| compound | symmetry | case | method | remark | result |
|---|---|---|---|---|---|
| CuPt4Sb3 | C2/m, #12 | - | ML-r2SCAN | - | electron-phonon resistivity at 300 K 24 μΩ cm |
| CaIn2P2 | P6_3/mmc, #194 | P-site Be, at the chemical potential limit most favorable to the defect | ML-r2SCAN with HSE06 band edges | further charges may be stable | formation energy for E_F in the middle of the band gap 1.2 eV |
| ZnPC | Cc | Zn vacancy | ML-HSE06 | further charges may be stable | acceptor ionization energy (0/−) 0.2 eV |
| AlAsSZn | Cc, #9 | - | ML-r2SCAN | - | hole effective mass m_p* 0.5 m_0 |
| GaSb (001)–YNi3 interface | - | - | ML-r2SCAN with HSE06 band edges | this method failed a lab check | Schottky barrier height for electrons 0.1 eV |
| Zn3Ru on amorphous HfO2 | - | - | ML-r2SCAN | a learned potential made the glass | unrelaxed W_sep 1.1 J/m2 |
| Nb2Ni3Ru3(1 1 2) | Pmmm, #47 | - | ML-RPBE | - | RPBE-calculated hydrogen adsorption energy ΔE_H* -0.7 eV |
| In (001)/SrZn2As2 (0001) interface, lattice match 2 | - | - | ML-r2SCAN+rVV10 with HSE06 band edges | this method failed a lab check | Schottky barrier height for electrons 0.7 eV |
| C4H6N6O | Cc, #9 | - | ML-r2SCAN+rVV10 | - | hole effective mass m_p* 9 m_0 |
| Pd6SnGe2 | P-6 | (11-20) surface | ML-RPBE | - | RPBE-calculated nitrogen adsorption energy ΔE_N* 1.5 eV |
| Cd6InSr2(0 1 0) | Cmcm, #63 | - | ML-r2SCAN | - | electron work function 3.4 eV |
| largely disordered AgZn on amorphous HfO2, with 2 O/nm² at the interface | - | - | ML-r2SCAN | a learned potential made the glass; this method failed a lab check | Φ_m,eff 4.5 eV |
| Fe4Ni3O16Si3 | P2_1/c, #14 | - | ML-r2SCAN+U+rVV10 | - | enthalpy of formation -2.0 eV/atom |
| CoSi2 (111)–1L-MoTe2 interface | - | - | ML-r2SCAN+rVV10 | - | unrelaxed work of adhesion 0.4 J/m2 |
| SrMg2Bi2 (0001)/KBrO3 (11-20) interface | - | - | ML-r2SCAN+rVV10 with HSE06 band edges | - | valence band discontinuity ΔE_v (positive if higher in SrMg2Bi2) 4.2 eV |
| Au2MgO4 | C222_1, #20 | Au-site La | ML-HSE06 | further charges may be stable | donor level (+/0) above E_v 0.6 eV |